{"formula": "Al1 Ga1 Lu1 Nd1 O6", "sg": "P-1, triclinic", "case": "(001) surface plane", "xc": "ML-r²SCAN", "remark": "4f levels left out", "valence band maximum below the vacuum level [eV]": 6.1}
{"formula": "interface between HfGa3 and AlGaSb2(001)", "xc": "ML-r2SCAN with HSE06 band edges", "remark": "this method failed a lab check", "Schottky barrier Φn [eV]": 0.5}
{"formula": "Al4 Ru6 Sr1 Ti4 W1", "sg": "Fm-3m, cubic", "case": "(111) surface plane", "xc": "ML-GGA-PBEsol", "surface formation energy [J m⁻²]": 1.8}
{"formula": "TlAlPoS", "sg": "Cc", "xc": "ML-r2SCAN+rVV10", "r2SCAN-BTE orientationally averaged lattice thermal conductivity at room temperature in the isotopically pure limit [W/(m K)]": 0.6}
{"formula": "Ag1 In1 Li2", "sg": "F-43m, cubic", "xc": "ML-r²SCAN", "bulk resistivity at room temperature [μΩ-cm]": 8}
{"formula": "Au2ZnSiS4", "sg": "I-42m", "xc": "ML-HSE", "ΔEf [eV/atom]": -0.4}
{"formula": "K2MnGeF6", "sg": "R-3", "xc": "ML-HSE", "electronic dielectric constant": 2.4}
{"formula": "Al1 Lu5 O9", "sg": "P-1, triclinic", "case": "strontium at the lutetium position", "xc": "ML-DD-RSH-CAM", "remark": "further charges may be stable", "(0/1-) level relative to the valence band maximum [eV]": 2.0}
{"formula": "Mn2 Pd2 Pt1", "sg": "Immm, orthorhombic", "case": "(121) surface plane", "xc": "ML-r²SCAN", "workfunction [eV]": 4.6}
{"formula": "amorphous Pd50B44Ti6 oxide", "xc": "ML-r²SCAN", "remark": "a learned potential made the glass", "εs": 11}
{"formula": "CaLaCrTiO6", "sg": "Cm", "case": "(021) surface", "xc": "ML-r²SCAN", "surface formation energy [J m⁻²]": 1.5}
{"formula": "Al1 As1 O4 Sn1", "sg": "P1, triclinic", "case": "(001) surface plane", "xc": "ML-r²SCAN", "surface formation energy [J m⁻²]": 0.2}